Source of all values: a machine-learned model estimating the named method's output, not calculations or measurements. Some random noise has been added.

At the ML-estimated DFT-HSE06 level, the E_bind for neutral defects (energy released on pairing) for Ni_i–Au_Si in Si is about 1.58 eV.
In this work, the total binding energy (fully separated minus clustered, neutral charge states throughout) for a vacancy decorated with one Mg and three P on adjacent substitutional sites in Si at the ML-estimated DFT-HSE06 level is 7.64 eV.
For a system consisting of a defect pair of a substitutional manganese atom and a lithium interstitial defect in α-Ge, the ML-estimated DFT-HSE06 binding energy (neutral defects, isolated defects minus complex) is 1.5 eV.
Evaluating the pairing energy (positive means attraction) for neutral pair from neutral constituents for the ($\mathrm{Na_{Ge}}$ + $\mathrm{Ru_{Ge}}$) complex in diamond-cubic germanium (Fd$\bar{3}$m) with ML-estimated DFT-HSE06 gives 1.5 eV.
Evaluating the E_b for neutral pair from neutral constituents (energy cost of separating the pair) for a pair made of a substitutional copper atom and a substitutional yttrium atom in Si-I with ML-estimated DFT-HSE06 gives 2.0 eV.
